Estimated by a model fitted to DFT

estimated r2SCAN+rVV10 run on SrMg2As2(0001)/SrGeTeO6(11-22) interface finished: work of separation W_sep = 1.55 J/m^2
estimated r2SCAN+rVV10 run on Ti8C5(01-12)/PdSi(101) interface finished: work of separation W_sep = 2.94 J/m^2
estimated r2SCAN+rVV10 run on AgYTe2(101)/GeS(100) interface finished: work of separation W_sep = 0.34 J/m^2
estimated r2SCAN+rVV10 run on V(111)/TiGe2(010) interface finished: work of separation W_sep = 4.2 J/m^2
estimated r2SCAN+rVV10 run on Nb(110) on top of BaSO4(100) (remark: this method failed a lab check: a work of adhesion's change between two substrates) finished: work of separation W_sep = 0.86 J/m^2
estimated r2SCAN+rVV10 run on Ni(111) on top of ZrC(001) (remark: this method has passed no lab check, and failed one on pairs that react) finished: work of separation W_sep = 3.15 J/m^2
estimated r2SCAN+rVV10 run on BaSnO3(110)/Sr2NBr(10-14) interface finished: work of separation W_sep = 0.94 J/m^2
estimated r2SCAN+rVV10 run on In(001)/AgYTe2(100) interface (remark: this method failed a lab check: work of separation) finished: work of separation W_sep = 0.55 J/m^2
estimated r2SCAN+rVV10 run on Pmn21 WTe2(001) on I41/amd WB(112) finished: work of separation W_sep = 0.97 J/m^2
estimated r2SCAN+rVV10 run on Cu3Ge(001)/ZrC(100) interface finished: work of separation W_sep = 2.14 J/m^2
estimated r2SCAN+rVV10 run on VNi3(001)/SrRuO3(010) interface finished: work of separation W_sep = 4.81 J/m^2
estimated r2SCAN+rVV10 run on YMg(110)/Ti3SiC2(0001) interface finished: work of separation W_sep = 3.23 J/m^2
estimated r2SCAN+rVV10 run on TiB(101)/Pt2Si(100) interface finished: work of separation W_sep = 4.43 J/m^2
estimated r2SCAN+rVV10 run on Sb(0001) on Si-ended V3Si(111) (A15 structure) (remark: this method has passed no lab check, and failed one on pairs that react) finished: work of separation W_sep = 1.52 J/m^2
estimated r2SCAN+rVV10 run on LiC(011)/BaGeF6(10-10) interface finished: work of separation W_sep = 0.36 J/m^2
estimated r2SCAN+rVV10 run on V(110) on top of ε-TaN-structured TaN(11−20) (remark: this method has passed no lab check, and failed one on pairs that react) finished: work of separation W_sep = 4.7 J/m^2